Machine-learning estimates, not calculations

Calculations on one Be atom in an interstitial position and the Al-on-Si substitution side by side in 4H-SiC [P63mc] with surrogate HSE06 yield a binding energy of the neutral pair of 2.38 eV.

Calculations on a Si atom occupying a Hf lattice site adjacent to a vanadium interstitial in monoclinic HfO₂ with estimated hybrid DFT (HSE06) yield a binding energy for n-type limit, EF = Ec (positive means attraction) of 0.85 eV.